Does anyone have the ML-estimated CTE of Ti3Si0.15Sn0.85C2 handy?
It's 7.6 10⁻⁶/K.

Does anyone have the ML-estimated CTE of TiInNbC (space group P63/mmc) handy?
It's 8.4 10⁻⁶/K.

Does anyone have the ML-estimated CTE of ZrNbInN handy?
It's 9.4 10⁻⁶/K.